# Values estimated by a neural network for real and hypothetical materials (not simulated directly)

formula, symmetry, theory, result
Mg3UNi4Pt4, R3m, ML-DFT (r2SCAN), ωp 2.68 eV
ordered Pd7Ga0.5Al0.5, P4/mmm, ML-r2SCAN+rVV10, ωp 4.52 eV
Y2Ru15Al2, R-3m, ML-DFT (r2SCAN), ωp 3.02 eV
MgIrAl5, P4/mmm, ML-DFT (r2SCAN), ωp 5.53 eV
TiNi4P2, P42/mnm, ML-DFT (r2SCAN), ωp 2.92 eV
Ir3PdO8, Pa-3, "ML-r2SCAN, from the Fermi surface", average unscreened plasma frequency 1.90 eV
SrPdTe2Ir, Imm2, ML-DFT (r2SCAN), ωp 3.06 eV
HfTePdS, C2/c, ML-DFT (r2SCAN), ωp 0.65 eV